Task: estimate the ML-HSE06 result for gadolinium zirconate pyrochlore.
Answer: predicted band gap 4.80 eV

Task: estimate the ML-r2SCAN result for the NbN–6H-SiC (0001) interface.
Answer: interface energy -0.13 J/m²

Q: What does ML-r²SCAN+rVV10 give for Rh₂InTe [P2₁/c]?
A: The bulk modulus is 135 GPa.

Q: What does ML-r2SCAN give for TmYb3O6 [Ia-3]?
A: The mean linear thermal expansion at 300 K is 7.0 ppm/K.

Q: What does ML-r2SCAN give for Sc3Cu4Si4 [Pmm2]?
A: The plasma frequency is 3.14 eV.

Task: estimate the ML-HSE06 + spin-orbit coupling result for In0.5625Al0.0625Ga0.375As/Zn0.1875Mg0.8125S0.5625Te0.4375 on InP(001) (remark: this method failed a lab check).
Answer: electron barrier from the first layer into the second 1.14 eV

Task: estimate the ML-r2SCAN result for Rb2TiSe3O12 [R-3m].
Answer: electronic permittivity by r2SCAN 3.48

Task: estimate the ML-HSE06 result for Na₃BAs₂ [P2₁/c].
Answer: predicted band gap 2.22 eV

Q: What does ML-HSE06 give for Cs2Zn2WO10 [P-62m]?
A: The predicted band gap is 3.93 eV.

Q: What does ML-r2SCAN give for RhPt₄Zn₅ [P4/mmm]?
A: The resistivity at 300 K is 4.7 μΩ cm.

Q: What does ML-r2SCAN give for W4Cr2IrBe6 [R-3m]?
A: The bulk modulus is 223 GPa.

Q: What does ML-r2SCAN give for a Hf₃N(11-26) slab [R-3c]?
A: The surface energy is 2.30 J/m².

Q: What does ML-r²SCAN+rVV10 with HSE06 band edges give for a Mg atom occupying an In lattice site in HgIn₄P₄S [R3m] (under the most favorable growth conditions for the defect) (remark: further charges may be stable)?
A: The formation energy with Fermi level in mid gap is 1.52 eV.

Q: What does ML-r2SCAN give for the (110) surface of Au6Sn5 [C2/c]?
A: The work function is 4.45 eV.

Q: What does an ML model of a learned potential give for amorphous Ge18Si6Te63Se13?
A: The density is 4.96 g/cm³.

Q: What does ML-r²SCAN+rVV10 give for a Mg₄O₃S(110) slab [Pmn2₁] (from the bulk band edges)?
A: The ionization potential is 5.96 eV.

Task: estimate the ML-r²SCAN+rVV10 result for orthorhombic MoP₂ (010) grown on cubic ThN (100) (remark: this method failed a lab check).
Answer: work of separation 2.12 J/m²

Task: estimate the ML-HSE06 + spin-orbit coupling result for the Zn₀.₄₃₇₅Hg₀.₅₆₂₅Te/In₀.₂₅Al₀.₇₅As₀.₁₂₅Sb₀.₈₇₅ heterojunction on a (110) InAs substrate (remark: this method failed a lab check).
Answer: electron barrier from the first layer into the second 0.66 eV

Q: What does ML-r²SCAN with HSE06 band edges give for a N atom occupying an O lattice site in magnesium orthotellurate [R-3] (remark: further charges may be stable)?
A: The transition level above valence band (0/-1) is 2.76 eV.

Task: estimate the ML-HSE06 result for a C₁₃H₁₃NO₂(001) slab [Cc] (from the bulk band edges).
Answer: ionization potential 5.84 eV

Task: estimate the ML-r2SCAN result for Ho₃SnN [Pm-3m] (remark: without LO-TO splitting).
Answer: highest zone-center phonon frequency 415 cm⁻¹

Q: What does ML-r²SCAN+rVV10 with HSE06 band edges give for a Hf (10-10) contact to 1L-ZrS₂ (remark: this method failed a lab check)?
A: The electron barrier is 0.64 eV.

Q: What does ML-r²SCAN+rVV10 give for a Rb₄PbP₂S₈(121) slab [Ibam]?
A: The ionization potential is 4.51 eV.

Q: What does ML-r2SCAN give for Hf₂Al₉Cr₄Pt₉ [P4/mmm]?
A: The formation energy is -0.87 eV per atom.